{"formula": "Fm-3m YP(100) on Cmcm TaB(010)", "xc": "ML-r²SCAN+rVV10", "remark": "this method failed a lab check", "work of separation [J m⁻²]": 2.97}
{"formula": "orthorhombic FeP2(010) deposited on orthorhombic GeSe(100)", "xc": "ML-r²SCAN+rVV10", "remark": "this method failed a lab check", "work of separation [J m⁻²]": 0.63}
{"formula": "amorphous As9Ge4Se5Te82", "xc": "ML-r²SCAN+rVV10", "remark": "a learned potential made the glass", "mass density (ρ) [g/cm³]": 5.55}
{"formula": "Pd4Si(001) surface", "sg": "P4/nbm, #125", "xc": "ML-r2SCAN", "work function [eV]": 4.74}